Calculated results with some random noise added

{"compound": "c-In2O3", "system": "defect pair of a molybdenum-for-indium substitution and a native oxygen interstitial (Mo_In–O_i)", "method": "approximate HSE06", "E_bind for Fermi level at the host's own trapped hole's level (positive = bound) [eV]": -1.16}
{"compound": "zinc-blende GaAs", "system": "defect pair of a selenium-for-arsenic substitution and a zinc-for-gallium substitution (SeAs–ZnGa)", "method": "approximate HSE06", "E_bind for Se_As^• + Zn_Ga′ → (Se_As-Zn_Ga)^× (positive = bound) [eV]": 0.74}
{"compound": "HfZrO4", "space_group": "Pc, #7", "system": "defect pair of an aluminum-for-hafnium substitution and a tantalum-for-hafnium substitution (AlHf–TaHf), ordered alloy phase", "method": "approximate HSE06", "E_bind for Al_Hf′ + Ta_Hf′ → (Al_Hf-Ta_Hf)′′ (positive = bound) [eV]": 0.39}
{"compound": "2H-MoS2", "space_group": "P6_3/mmc, #194", "system": "defect pair of a niobium-for-molybdenum substitution and a sulfur monovacancy (NbMo–VS)", "method": "approximate HSE06", "E_bind for Nb_Mo′ + V_S^× + h⁺ → (Nb_Mo-V_S)^× (positive = bound) [eV]": 0.18}
{"compound": "quartz (SiO2)", "space_group": "P3_221, #154", "system": "defect pair of a carbon-for-oxygen substitution and a germanium-for-silicon substitution (CO–GeSi)", "method": "approximate HSE06", "remark": "C_O–Ge_Si(+3) can rearrange into a lower defect; C_O–Ge_Si(+3) has rearranged away from the named sites; C_O–Ge_Si(+3) may not be converged; C_O–Ge_Si can rearrange into a lower defect; the host may rearrange around C_O–Ge_Si(+3)", "E_bind for C_O^•• + Ge_Si^× + h⁺ → (C_O-Ge_Si)^••• (positive = bound) [eV]": 2.05}
{"compound": "m-HfO2", "system": "defect pair of a lutetium-for-hafnium substitution and a niobium-for-hafnium substitution (LuHf–NbHf)", "method": "approximate HSE06", "E_bind for Lu_Hf^× + Nb_Hf^• → (Lu_Hf-Nb_Hf)^• (positive = bound) [eV]": 0.12}
{"compound": "β-Ga2O3", "space_group": "C2/m", "system": "Be on Ga's site next to interstitial Li", "method": "approximate HSE06", "E_bind for neutral pair from neutral constituents (positive = bound) [eV]": 4.15}
{"compound": "diamond cubic Si", "space_group": "Fd-3m", "system": "N on Si's site next to interstitial C", "method": "approximate HSE06", "E_bind for N_Si′ + C_i^× → (N_Si-C_i)′ (positive = bound) [eV]": 3.52}